Estimates from a network trained on simulations for materials that may not exist (not calculations)

ML-r²SCAN+rVV10 predicts that amorphous Si8Ge5Se87 (remark: a learned potential made the glass) has a density (d) of 3.99 g/cm³. ML-r²SCAN gives YOF (yttrium oxide fluoride) (space group Pnma) (absolute temperature 300 K) an isotopically pure κph of 6.2 W/(m K). ML-r²SCAN+rVV10 gives CuNiMnS3 (space group P21/m) an E_form of -0.55 eV/atom. ML-r²SCAN gives TlAlSe2 (space group I4/mcm) a clamped-ion permittivity ε∞ computed with the r2SCAN functional of 7.62. ML-r²SCAN predicts that the ZrNi2Ga/ZnS(001) interface has an interfacial energy of -0.12 J m⁻². ML-r²SCAN+rVV10 with HSE06 band edges gives a film of KHoS2(0001) on LuPO4(100) (remark: 4f levels left out) a valence-band edge of the film above that of the substrate of 6.32 eV. ML-HSE06 gives YNbS4 (space group C2/m) a predicted band gap of 0.85 eV. ML-r²SCAN predicts that the (001) face of MgZnSnBiNbO8 (space group P2_12_12_1) has an ionization potential of 6.47 eV. ML-r²SCAN gives K2AlF5 (space group C2/m) a hole effective mass of 14.9 m_e. ML-r²SCAN with HSE06's shift gives amorphous Ta47Nb29Al24 oxide (remark: a learned potential made the glass; this method failed a lab check) a predicted Tauc optical gap of 4.45 eV. ML-r²SCAN predicts that IrPdB (space group Fdd2) has an electron-phonon resistivity at 300 K of 35.7 micro-ohm cm. ML-r²SCAN predicts that amorphous Si50Y25Ti17Al8 oxide (remark: a learned potential made the glass) has an energy of formation of -3.20 eV/atom. ML-r²SCAN with hybrid band edges gives the Ho0.7Mg0.3O1.35/Si insulator-semiconductor interface (remark: a learned potential made the glass; this method failed a lab check; 4f levels left out) a conduction-band offset ΔEc (barrier for electrons) of 1.59 eV. ML-r²SCAN gives Rb11Nb3Ni2O16 (space group P2/c) an ε(0) of 10.5. ML-r²SCAN+rVV10 with HSE06 band edges gives the Pd(111)/MgF2(101) interface a Schottky barrier Φn of 3.94 eV. ML-r²SCAN with HSE06 band edges predicts that the ScRh3/Si(001) interface (remark: this method failed a lab check) has a Schottky barrier Φn of 0.50 eV. ML-r²SCAN+rVV10 gives the (10-11) surface of Mg2Cd (space group P-3m1) a surface energy of 0.80 J m⁻². ML-r²SCAN+rVV10 predicts that Si21.5Al10.8P2.4O65.3 glass (remark: a learned potential made the glass) has a formation energy E_f of -2.96 eV/atom. ML-RPBE gives the (11-21) face of ScCuGe (space group P-62m) an Ead of O using RPBE of -1.99 eV. ML-r²SCAN+rVV10 gives bilayer TaS3 (remark: this method failed a lab check) a work of separation of 0.345 J m⁻². ML-r²SCAN+rVV10 with HSE06 band edges predicts that a film of SrO(100) on YF3(010) has a valence-band edge of the film above that of the substrate of 4.88 eV. ML-r²SCAN predicts that the (110) face of Y8MnNi8As7 (space group F-43m) has a surface energy of 1.31 J m⁻². ML-r²SCAN+rVV10 predicts that Ag5Hg4P8Cl5 (space group C2/m) has a K0 of 60 GPa. ML-r²SCAN+rVV10 predicts that Er2GeBr2 (space group P-3m1) has a shear modulus of 19.1 GPa.